Sc<sub>4</sub>HfTm<sub>3</sub>N<sub>8</sub> (R-3m) / ML-r²SCAN / spin-orbit-corrected formation energy per atom -2.1 eV/atom
Ti<sub>3</sub>Mo<sub>2</sub>Mn<sub>5</sub> (P4/mmm) / ML-r²SCAN / largest atom-resolved magnetic moment 2.1 Bohr magnetons
PtP<sub>2</sub> (Pa-3), S substitutional on P, at the chemical potential limit most favorable to the defect / ML-r2SCAN with HSE06 band edges (remark: further charges may be stable) / E<sub>f</sub>(q = +1, E<sub>F</sub> = E<sub>VBM</sub>) -0.3 eV
Ge<sub>10</sub>H<sub>12</sub>N<sub>2</sub>O<sub>4</sub>Hf (P-1) / ML-r2SCAN+rVV10 shifted to the HSE06 gap / optical birefringence at 589 nm 0.17
RbCrP2Se6S (C2) / ML-r2SCAN+rVV10 / estimated E<sub>g</sub>^SOC 1.7 eV
PdScNi (P2<sub>1</sub>/m) / ML-r²SCAN / Fermi velocity v<sub>F</sub> (rms) 4.2 ×10⁵ m/s
Bi(0001)–Ti-terminated CaTiO<sub>3</sub>(010) interface / ML-r2SCAN+rVV10 (remark: this method failed a lab check) / adhesion work (no more than twice the surface energy of the metal) 0.39 J/m2
Sn<sub>3</sub>F<sub>8</sub> (P2<sub>1</sub>/c), F-site vacancy, at the chemical potential limit most favorable to the defect / ML-r2SCAN+rVV10 with HSE06 band edges (remark: further charges may be stable) / E<sub>f</sub>(q = 0, E<sub>F</sub> = E<sub>VBM</sub>) 1.3 eV